Surrogate-model predictions

We ran estimated r2SCAN+rVV10 on cubic CaS(100) grown on tetragonal BaCu₂O₂(001) and found that its work of separation is 1.48 J/m².

When tetragonal CuGaSe₂(101) grown on cubic InP(110) is calculated with estimated r2SCAN+rVV10, the work of separation is 0.86 J/m².

When C2/m CuAl(10-1) on P6/mmm YB2(10-10) is calculated with estimated r2SCAN+rVV10, the work of separation is 3.85 J/m².

We ran estimated r2SCAN+rVV10 on P6/mmm YCo5(10-10) on R-3 CaPdF6(01-12) (remark: this method failed a lab check: work of separation) and found that its work of separation is 5.3 J/m².

When cubic HfO₂(110) grown on tetragonal NiSi₃P₄(100) is calculated with estimated r2SCAN+rVV10, the work of separation is 0.64 J/m².

We ran estimated r2SCAN+rVV10 on tetragonal Nb₅Se₄(110) grown on cubic Li(110) and found that its work of separation is 1.26 J/m².

We ran estimated r2SCAN+rVV10 on rhombohedral RbHoSe₂(112̄0) grown on trigonal Ac₂O₃(011̄1) and found that its work of separation is 1.16 J/m².

We ran estimated r2SCAN+rVV10 on tetragonal PrOI(001) grown on cubic ZnCr₂O₄(100) and found that its work of separation is 0.74 J/m².

When β-gallia-structured Ga₂O₃(010) covered by RuAl(110) is calculated with estimated r2SCAN+rVV10 (remark: this method failed a lab check: a work of adhesion's change between two substrates), the work of separation is 2.39 J/m².

We ran estimated r2SCAN+rVV10 on cubic YbIn(111) grown on tetragonal TaRu(101) and found that its work of separation is 2.96 J/m².

We ran estimated r2SCAN+rVV10 on tetragonal TiAl₃(001) grown on tetragonal NiSi₃P₄(100) (remark: this method failed a lab check: work of separation) and found that its work of separation is 2.68 J/m².

When monoclinic Ta₂Te₃(201̄) grown on cubic Cu₃Au(100) is calculated with estimated r2SCAN+rVV10, the work of separation is 1.31 J/m².

When cubic V(110) grown on hexagonal Pt₂B(0001) is calculated with estimated r2SCAN+rVV10, the work of separation is 5.22 J/m².

When cubic LaCd(111) grown on rhombohedral AlF₃(0001) is calculated with estimated r2SCAN+rVV10 (remark: this method failed a lab check: work of separation), the work of separation is 1.71 J/m².

We ran estimated r2SCAN+rVV10 on cubic HfRu(111) grown on orthorhombic Sr₃As₄(010) (remark: this method failed a lab check: work of separation) and found that its work of separation is 2.49 J/m².

When cubic ErSb(100) grown on hexagonal SrCuAs(101̄2) is calculated with estimated r2SCAN+rVV10 (remark: this method failed a lab check: work of separation), the work of separation is 1.11 J/m².

When LaScO₃(100) covered by Mg(0001) is calculated with estimated r2SCAN+rVV10 (remark: this method failed a lab check: a work of adhesion's change between two substrates), the work of separation is 1.01 J/m².

When cubic Ni₃Si(110) grown on cubic YNi₂(110) is calculated with estimated r2SCAN+rVV10, the work of separation is 4.9 J/m².

We ran estimated r2SCAN+rVV10 on tetragonal CuBS₂(101) grown on rhombohedral Bi₂Te₃(0001) and found that its work of separation is 0.5 J/m².

We ran estimated r2SCAN+rVV10 on ZrSi(111) covered by Rh(001) (remark: this method has passed no lab check, and failed one on pairs that react) and found that its work of separation is 4.92 J/m².

We ran estimated r2SCAN+rVV10 on P4/mmm TiAl(001) on P63/mmc Ru(0001) and found that its work of separation is 5.72 J/m².

We ran estimated r2SCAN+rVV10 on P6/mmm YbSi2(10-11) on I4/mmm Mn2Au(103) and found that its work of separation is 2.23 J/m².

When rhombohedral MoB₂(101̄4) grown on cubic Ca(100) is calculated with estimated r2SCAN+rVV10, the work of separation is 2.31 J/m².

We ran estimated r2SCAN+rVV10 on cubic FeCo(110) grown on tetragonal CuAlTe₂(110) (remark: this method failed a lab check: work of separation) and found that its work of separation is 1.87 J/m².